Estimates, from a fitted model

ML-estimated Young's modulus E [GPa]:
Sc3In4 = 90
TiAl0.8Co2Si0.2 = 240
Hf0.62Nb0.38B2 = 554
NbTi3FeO10 = 210
Al8Ni6C9 = 230
CoRhSb3 = 150
Ag0.8Na0.2NbO3 = 150
MnSn0.1667Zn0.05Pt0.1167C0.3333 = 170
GdCl3O12 = 41
Ge0.74P0.0063V0.2037O2 = 100
Ti0.87Fe0.13O2 = 220
GeS3 = 26
LaRh3Al2 = 200
Ni0.9Ru0.1 = 240
LiCu2Sn = 100
FePt5 (Cmmm) = 230
Al4Si9 = 120
Ti0.91Nb0.09N = 450
Nb11Co2 = 160
hafnium diphosphate = 140
HfMoTaNbVC5 = 450
KLi5O3 = 110
TaFe3O7 = 200
Ti0.4V0.6C = 480